* Ba14Cd2SnPt2Au5 [P3m1]: ML-DFT-r2SCAN elastic modulus c<sub>44</sub> 10 GPa
* Ni4Pd11 [P-1]: ML-DFT-r2SCAN elastic modulus c<sub>44</sub> 71 GPa
* Ca<sub>2</sub>Pd<sub>3</sub>Sn<sub>5</sub> [Pnma, No. 62]: ML-DFT-r2SCAN elastic modulus c<sub>44</sub> 36 GPa
* NiSbPO<sub>6</sub> [P2<sub>1</sub>/m, No. 11]: ML-r2SCAN+U elastic modulus c<sub>44</sub> 69 GPa
* In4SnTe5 [I4/mmm]: ML-r2SCAN+rVV10 elastic modulus c<sub>44</sub> 12 GPa
* HfZr<sub>3</sub>As<sub>2</sub>P<sub>2</sub> [P4/mmm, No. 123]: ML-DFT-r2SCAN elastic modulus c<sub>44</sub> 83 GPa
* Pt<sub>2</sub>Ga<sub>2</sub>Se<sub>5</sub> [P-3m1, No. 164]: ML-r2SCAN+rVV10 elastic modulus c<sub>44</sub> 14 GPa
* Hf<sub>6</sub>CoZn<sub>5</sub> [Cmcm, No. 63]: ML-DFT-r2SCAN elastic modulus c<sub>44</sub> 78 GPa
* Ni<sub>3</sub>Ag<sub>4</sub> [I4/mmm, No. 139]: ML-DFT-r2SCAN elastic modulus c<sub>44</sub> 68 GPa
* AuCAs [Pm, No. 6]: ML-r2SCAN+rVV10 elastic modulus c<sub>44</sub> 24 GPa
* In3Co4Sb3Au2 [R3]: ML-DFT-r2SCAN elastic modulus c<sub>44</sub> 41 GPa
* KRbZnCdP2 [P-3m1]: ML-r2SCAN+rVV10 elastic modulus c<sub>44</sub> 12 GPa